Estimates for ideal, clean interfaces

Formula, Functional, Remark, Work of separation [J/m²]
Os(10-10) [P63/mmc] on ThSe2(001) [Pnma], ML-predicted r2SCAN+rVV10, this method failed a lab check: work of separation, 2.4
Fm-3m Cu(100) on Pm-3m TbZn(110), ML-predicted r2SCAN+rVV10, -, 2.77
NiSb2(010) [Pnnm] on BaNb2O6(010) [C2221], ML-predicted r2SCAN+rVV10, this method failed a lab check: work of separation, 0.59
Bi2Ru2O7(111) [Fd-3m] on CaAgP(10-10) [P-62m], ML-predicted r2SCAN+rVV10, this method failed a lab check: work of separation, 1.98
AgYTe2(100) [P-421m] on ScTaO4(010) [P2/c], ML-predicted r2SCAN+rVV10, -, 0.25
MnGa(001) [P4/mmm] on In(101) [I4/mmm], ML-predicted r2SCAN+rVV10, -, 2.39
VB2(10-12) [P6/mmm] on Nb2C(201) [Pnma], ML-predicted r2SCAN+rVV10, -, 4.35
NbSb2(20-1) [C2/m] on Y4C5(110) [Pbam], ML-predicted r2SCAN+rVV10, -, 1.74
YPt2(110) [Fd-3m] on Nb(110) [Im-3m], ML-predicted r2SCAN+rVV10, -, 3.94
Pm-3n Nb3Sn(111) on Fd-3m LiGa(111), ML-predicted r2SCAN+rVV10, -, 2.58
Pb-terminated PbTiO3(100)/Al(001) interface, ML-predicted r2SCAN+rVV10, this method failed a lab check: a work of adhesion's change between two substrates, 0.68
Ir3Ge7(100) [Im-3m] on TiB(210) [Pnma], ML-predicted r2SCAN+rVV10, -, 3.16
Co2Si(101) [Pnma] on SrMg2As2(0001) [P-3m1], ML-predicted r2SCAN+rVV10, this method failed a lab check: work of separation, 1.95
NaRhO2(10-14) [R-3m] on KInTe2(211) [I4/mcm], ML-predicted r2SCAN+rVV10, -, 0.87
LaS(100) [Fm-3m] on In2Si2O7(010) [C2/m], ML-predicted r2SCAN+rVV10, this method failed a lab check: work of separation, 2.44
Fm-3m Ac(111) on P63/m PrBr3(10-10), ML-predicted r2SCAN+rVV10, this method failed a lab check: work of separation, 0.64
KNbO3(010) [Amm2] on InF3(01-12) [R-3c], ML-predicted r2SCAN+rVV10, -, 1.67
Ni(111) [Fm-3m] on BN(0001) [P63/mmc], ML-predicted r2SCAN+rVV10, this method failed a lab check: work of separation, 1.05
Ca3PN(110) [Pm-3m] on Rb2PtCl6(100) [Fm-3m], ML-predicted r2SCAN+rVV10, -, 0.99
Mg(0001) [P63/mmc] on AlSb(111)A [F-43m], ML-predicted r2SCAN+rVV10, this method failed a lab check: work of separation, 0.84
Ba3In2O6(001) [I4/mmm] on NiCl2(0001) [R-3m], ML-predicted r2SCAN+rVV10, -, 0.34
LiGa(111) [Fd-3m] on ZnTiO3(0001) [R-3], ML-predicted r2SCAN+rVV10, this method failed a lab check: work of separation, 1.74
PrHg(110) [Pm-3m] on Co2B(101) [I4/mcm], ML-predicted r2SCAN+rVV10, -, 3
PrOCl(001) [P4/nmm] on CaSnO3(01-12) [R-3], ML-predicted r2SCAN+rVV10, -, 0.8